Machine-learning estimates, not calculations

With ML-r²SCAN+rVV10, we obtain for orthorhombic Ru2Si(010) with a cubic Ta3Al2C(100) overlayer a work of separation of 4.42 J/m².

Calculations on cubic InP(100) with a tetragonal Ba2CaWO6(110) overlayer with ML-r²SCAN+rVV10 yield a work of separation of 1.29 J/m².

Calculations on cubic Mg2Sn(111) with a hexagonal YCu5(0001) overlayer with ML-r²SCAN+rVV10 (remark: this method failed a lab check: work of separation) yield a work of separation of 2.28 J/m².

Calculations on Cu3Au-type PaIr3(100) with a fcc Cu(100) overlayer with ML-r²SCAN+rVV10 yield a work of separation of 4.13 J/m².

With ML-r²SCAN+rVV10, we obtain for cubic C(111) with a cubic ScS(100) overlayer (remark: this method failed a lab check: work of separation) a work of separation of 3.74 J/m².

Calculations on HfO2(010) [Pbca] with an orthorhombic KCuO2(010) overlayer with ML-r²SCAN+rVV10 yield a work of separation of 0.32 J/m².

With ML-r²SCAN+rVV10, we obtain for rhombohedral RbSmSe2(10-14) with an orthorhombic CrB(111) overlayer (remark: this method failed a lab check: work of separation) a work of separation of 1.01 J/m².

Calculations on P21/m Pt6Si5(001) on Fm-3m BaF2(110) with ML-r²SCAN+rVV10 (remark: this method failed a lab check: work of separation) yield a work of separation of 0.79 J/m².

With ML-r²SCAN+rVV10, we obtain for hexagonal AuSn(10-10) with a bcc Mo(111) overlayer a work of separation of 3.01 J/m².

Calculations on monoclinic SrGa4O7(100) with a TiO2(101) [P42/mnm] overlayer with ML-r²SCAN+rVV10 yield a work of separation of 2.02 J/m².

Calculations on Nb(110) on Li2CO3(001) (zabuyelite structure) with ML-r²SCAN+rVV10 (remark: this method failed a lab check: a work of adhesion's change between two substrates) yield a work of separation of 0.48 J/m².

With ML-r²SCAN+rVV10, we obtain for I4/mmm TaNi2(001) on R-3m HgIn(10-14) a work of separation of 2.94 J/m².

With ML-r²SCAN+rVV10, we obtain for tetragonal BaS3(001) with a trigonal TiS2(0001) overlayer a work of separation of 0.2 J/m².

Calculations on Pnma ScAlO3(001) on P213 FeSi(100) with ML-r²SCAN+rVV10 yield a work of separation of 1.74 J/m².

Calculations on rhombohedral RbLaSe2(0001) with a hexagonal Ru(0001) overlayer with ML-r²SCAN+rVV10 (remark: this method failed a lab check: work of separation) yield a work of separation of 0.39 J/m².

Calculations on tetragonal TiGa3(112) with an orthorhombic Ni2Ge(100) overlayer with ML-r²SCAN+rVV10 yield a work of separation of 2.7 J/m².

Calculations on half-Heusler YPtSb(110) with an orthorhombic Ba2ZnAs2(010) overlayer with ML-r²SCAN+rVV10 yield a work of separation of 0.84 J/m².

With ML-r²SCAN+rVV10, we obtain for tetragonal Nb3B2(110) with a hexagonal Zr5Si3(10-10) overlayer a work of separation of 4.95 J/m².

Calculations on rhombohedral NaInSe2(01-12) with a hexagonal Hf5Al3N(0001) overlayer with ML-r²SCAN+rVV10 (remark: this method failed a lab check: work of separation) yield a work of separation of 2.2 J/m².

With ML-r²SCAN+rVV10, we obtain for Pnma TiSi(110) on I-43d Sc4C3(100) (remark: this method failed a lab check: work of separation) a work of separation of 2.42 J/m².

Calculations on hexagonal Zr(10-10) with a CsCl-type NdCd(100) overlayer with ML-r²SCAN+rVV10 yield a work of separation of 2.52 J/m².

Calculations on tetragonal NbAs(101) with a hexagonal TaB2(10-11) overlayer with ML-r²SCAN+rVV10 yield a work of separation of 2.35 J/m².

Calculations on Fm-3m Au(100) on Pmmn CuTe(001) with ML-r²SCAN+rVV10 yield a work of separation of 0.89 J/m².

With ML-r²SCAN+rVV10, we obtain for Pnma LaScO3(001) on P31c Ge3N4(10-10) a work of separation of 2.28 J/m².

Calculations on hexagonal PbI2(0001) [4H polytype] with an orthorhombic YF3(101) overlayer with ML-r²SCAN+rVV10 yield a work of separation of 0.19 J/m².

With ML-r²SCAN+rVV10, we obtain for Fm-3m SrS(100) on Pnma PbBi2S4(001) a work of separation of 0.39 J/m².

With ML-r²SCAN+rVV10, we obtain for F-43m GaAs(110) on P63/mmc Al5C3N(0001) a work of separation of 0.42 J/m².

Calculations on orthorhombic CrB(021) with a WC-type MoP(10-10) overlayer with ML-r²SCAN+rVV10 yield a work of separation of 4.65 J/m².

With ML-r²SCAN+rVV10, we obtain for monoclinic Cu2SiS3(010) with a fcc Cu(100) overlayer (remark: this method failed a lab check: work of separation) a work of separation of 1.55 J/m².

With ML-r²SCAN+rVV10, we obtain for WC-type ZrTe(11-20) with a hexagonal Hf3Al3C5(0001) overlayer a work of separation of 1.94 J/m².

With ML-r²SCAN+rVV10, we obtain for cubic Pd3Sn(110) with a tetragonal TiAl(110) overlayer a work of separation of 3.62 J/m².

With ML-r²SCAN+rVV10, we obtain for tetragonal TiAl(001) with a hexagonal WC(10-11) overlayer a work of separation of 5.15 J/m².